Machine-learning estimates, not calculations

{"compound": "2H-moly disulfide", "space_group": "#194", "system": "nearest-neighbor Sb_Mo–Re_Mo pair", "method": "estimated HSE06 hybrid DFT", "E_bind (Re_Mo× + Sb_Mo′ -> (Re_Mo-Sb_Mo)′, energy cost of separating the pair) [eV]": -0.07}
{"compound": "4H-carborundum", "system": "nearest-neighbor Hᵢ–Ge_C pair", "method": "surrogate HSE06 hybrid DFT", "E_bind (Ge_C× + Hᵢ• -> (Ge_C-Hᵢ)•, energy cost of separating the pair) [eV]": 0.37}
{"compound": "wurtzite gallium mononitride", "space_group": "#186", "system": "nearest-neighbor Va_N–Y_Ga pair", "method": "surrogate HSE06 hybrid DFT", "E_bind (Fermi level in the middle of the gap, energy cost of separating the pair) [eV]": 0.46}
{"compound": "baddeleyite-type hafnium(IV) oxide", "system": "nearest-neighbor Fe_Hf–Ca_Hf pair", "method": "ML-predicted HSE06 hybrid DFT", "E_bind (Ca_Hf× + Fe_Hf× -> (Ca_Hf-Fe_Hf)×, energy cost of separating the pair) [eV]": 0.72}
{"compound": "beta-trisilicon tetranitride", "space_group": "#176", "system": "nearest-neighbor P_Si–Ag_Si pair", "method": "ML-HSE06 hybrid DFT", "E_bind (neutral defects, energy cost of separating the pair) [eV]": 4.87}
{"compound": "α-aluminum(III) oxide", "space_group": "#167", "system": "nearest-neighbor Li_Al–Li_Al pair", "method": "surrogate HSE06 hybrid DFT", "E_bind (Li_Al′′ + Li_Al′′ -> (Li_Al-Li_Al)′′′′, energy cost of separating the pair) [eV]": -1.89}
{"compound": "wurtzite AlN", "space_group": "P63mc", "system": "Mn on Al's site next to interstitial Li", "method": "ML-predicted HSE06 hybrid DFT", "E_bind (Fermi level at the conduction band minimum, energy cost of separating the pair) [eV]": 0.82}
{"compound": "diamond-cubic germanium", "space_group": "#227", "system": "nearest-neighbor Pd_Ge–In_Ge pair", "method": "surrogate HSE06 hybrid DFT", "E_bind (In_Ge′ + Pd_Ge• -> (In_Ge-Pd_Ge)×, energy cost of separating the pair) [eV]": 0.7}
{"compound": "ZnTe (zinc telluride)", "space_group": "#216", "system": "nearest-neighbor Sn_Zn–As_Te pair", "method": "ML-estimated HSE06 hybrid DFT", "E_bind (As_Te′ + Sn_Zn•• -> (As_Te-Sn_Zn)•, energy cost of separating the pair) [eV]": 1.05}
{"compound": "diamond (carbon)", "system": "nearest-neighbor Crᵢ–Cᵢ pair", "method": "ML-HSE06 hybrid DFT", "E_bind (neutral defects, energy cost of separating the pair) [eV]": 5.87}
{"compound": "3C-gallium monophosphide", "system": "nearest-neighbor Kᵢ–Va_P pair", "method": "ML-predicted HSE06 hybrid DFT", "E_bind (Fermi level at the valence band maximum, energy cost of separating the pair) [eV]": -0.05}
{"compound": "zinc-blende boron nitride", "system": "nearest-neighbor Liᵢ–Y_B pair", "method": "surrogate HSE06 hybrid DFT", "E_bind (neutral defects, energy cost of separating the pair) [eV]": 1.17}
{"compound": "rock-salt magnesium monoxide", "system": "nearest-neighbor K_Mg–Ga_Mg pair", "method": "ML-estimated HSE06 hybrid DFT", "E_bind (Fermi level in the middle of the gap, energy cost of separating the pair) [eV]": 0.61}
{"compound": "cubic zinc monosulfide", "system": "vanadium interstitial adjacent to Y incorporated on the Zn sublattice", "method": "estimated HSE06 hybrid DFT", "E_bind (Y_Zn• + vanadiumᵢ•• -> (Y_Zn-vanadiumᵢ)•••, energy cost of separating the pair) [eV]": -0.67}
{"compound": "quartz (silicon(IV) oxide)", "space_group": "#154", "system": "nearest-neighbor Liᵢ–Al_Si pair", "method": "ML-estimated HSE06 hybrid DFT", "E_bind (Al_Si′ + Liᵢ′ -> (Al_Si-Liᵢ)′′, energy cost of separating the pair) [eV]": -0.27}
{"compound": "antiferrodistortive strontium titanium trioxide", "system": "nearest-neighbor Cuᵢ–Si_O pair", "method": "ML-HSE06 hybrid DFT", "E_bind (Si_O•••••• + Cuᵢ•• -> (Si_O-Cuᵢ)••••••••, energy cost of separating the pair) [eV]": -0.3}
{"compound": "bixbyite diindium trioxide", "system": "nearest-neighbor Inᵢ–Sb_In pair", "method": "surrogate HSE06 hybrid DFT", "E_bind (Sb_In•• + Inᵢ• + 2 e⁻ -> (Sb_In-Inᵢ)•, energy cost of separating the pair) [eV]": 0.03}
{"compound": "cubic Y2O3", "space_group": "Ia-3", "system": "Zn on Y's site next to interstitial Co", "method": "surrogate HSE06 hybrid DFT", "E_bind (Zn_Y× + Coᵢ•• -> (Zn_Y-Coᵢ)••, energy cost of separating the pair) [eV]": 1.62}
{"compound": "bixbyite scandium sesquioxide", "system": "nearest-neighbor Niᵢ–Cᵢ pair", "method": "ML-estimated HSE06 hybrid DFT", "E_bind (Fermi level in the middle of the gap, energy cost of separating the pair) [eV]": 0.49}
{"compound": "zinc-blende gallium(III) antimonide", "system": "nearest-neighbor Sr_Ga–Ga_Sb pair", "method": "surrogate HSE06 hybrid DFT", "E_bind (Ga_Sb× + Sr_Ga′ -> (Ga_Sb-Sr_Ga)′, energy cost of separating the pair) [eV]": 0.55}
{"compound": "diamond cubic elemental silicon", "space_group": "#227", "system": "nearest-neighbor Siᵢ–Nᵢ pair", "method": "ML-predicted HSE06 hybrid DFT", "E_bind (Nᵢ× + Siᵢ• -> (Nᵢ-Siᵢ)•, energy cost of separating the pair) [eV]": 3.5}
{"compound": "2H-tungsten(IV) selenide", "space_group": "#194", "system": "nearest-neighbor Nb_W–Mo_W pair", "method": "estimated HSE06 hybrid DFT", "E_bind (Mo_W× + Nb_W′ -> (Mo_W-Nb_W)′, energy cost of separating the pair) [eV]": -0.17}
{"compound": "InGaZnO₄ (indium gallium zinc oxide)", "space_group": "#10", "system": "nearest-neighbor Sn_Zn–Re_In pair, ordered alloy structure", "method": "estimated HSE06 hybrid DFT", "E_bind (Re_In•• + Sn_Zn•• -> (Re_In-Sn_Zn)••••, energy cost of separating the pair) [eV]": -1.04}
{"compound": "monoclinic zirconium(IV) oxide", "system": "nearest-neighbor Si_Zr–Al_Zr pair", "method": "ML-predicted HSE06 hybrid DFT", "E_bind (Fermi level at the conduction band minimum, energy cost of separating the pair) [eV]": 0.14}